Approximate values: calculated results with some random noise added.

Evaluating the transition level above valence band (0/-1) for an oxygen divacancy in wurtzite BeO (P6$_{3}$mc) with approximate r²SCAN gives about 7.20 eV.
For P on Si's site next to interstitial Si in diamond cubic Si (Fd-3m) (remark: P_Si–Si_i(+1) has rearranged away from the named sites; P_Si–Si_i(0) has rearranged away from the named sites), approximate r²SCAN gives the transition level above valence band (+1/0) as about 0.1 eV.
Approximate r²SCAN puts the transition level above valence band (-2/-3) for a pair made of indium at the gallium position and the gallium vacancy in gallium arsenide (GaAs) (remark: In_Ga–v_Ga can rearrange into a lower defect) at about 0.69 eV.
When a vacancy of Ca next to interstitial F in CaF2 (Fm-3m) (remark: the host may rearrange around v_Ca–F_i(+1)) is treated with approximate r²SCAN, the transition level above valence band (+1/0) is 0.30 eV.
With exchange and correlation described by approximate HSE06, the transition level above valence band (+2/+1) for a pair made of substitutional gold and substitutional germanium in Si (remark: at or just beyond a band edge in HSE06) is about -0.5 eV.
According to approximate HSE06, the transition level above valence band (+2/+1) for F on O's site next to Fe on Ga's site in beta-Ga2O3 (C2/m) equals about 0.7 eV.
Evaluating the transition level above valence band (0/-1) for a pair made of oxygen in an interstitial position and oxygen in an interstitial position in beta-N$_{4}$Si$_{3}$ (remark: O_i–O_i can rearrange into a lower defect) with approximate r²SCAN gives 1.77 eV.
For the transition level above valence band (+1/0) for a pair made of lanthanum at the hafnium position and yttrium at the hafnium position in ferroelectric orthorhombic HfO$_{2}$ (remark: the host may rearrange around La_Hf–Y_Hf(+1)), the approximate r²SCAN value is about -0.40 eV.
The approximate r²SCAN number for the transition level above valence band (+1/0) of Zr on Al's site next to interstitial N in wurtzite AlN (P63mc) is 1.68 eV.
For the transition level above valence band (+6/+4) of a pair made of nitrogen at the oxygen position and yttrium at the hafnium position in hafnium zirconium oxide (HfZrO$_{4}$) (Pc, long-range-ordered alloy) (remark: the host may rearrange around N_O–Y_Hf(+6); N_O–Y_Hf(+6) may not be converged; the host may rearrange around N_O–Y_Hf(+4); N_O–Y_Hf(+4) may not be converged), approximate HSE06 yields 0.92 eV.
Applied to a pair made of aluminum at the zirconium position and hydrogen in an interstitial position in hafnium zirconium oxide (HfZrO$_{4}$) (Pc, long-range-ordered alloy), approximate HSE06 gives the transition level above valence band (0/-2) as 4.96 eV.
System: N on O's site next to a vacancy of O in α-quartz GeO2 (P3121) (remark: N_O–v_O(+1) has rearranged away from the named sites; N_O–v_O(0) has rearranged away from the named sites); functional: approximate PBE0; transition level above valence band (+1/0): about 3.6 eV.
Within approximate PBE0, the transition level above valence band (+1/0) for a pair made of scandium at the hafnium position and copper in an interstitial position in monoclinic HfO$_{2}$ comes to about 3.24 eV.
